Values estimated by a neural network (not calculations)

When P and Co on each other's sites in Cr3CoP4 [Pm] (charge: 0) is calculated with ML-DFT (r2SCAN), the energy cost of swapping two nearby atoms is 3.23 eV.

We ran ML-HSE06+SOC on GaAs0.125P0.875/In0.4375Ga0.5625P on GaAs(110) (remark: this method failed a lab check) and found that its conduction band offset (In0.4375Ga0.5625P relative to GaAs0.125P0.875) is 0.04 eV.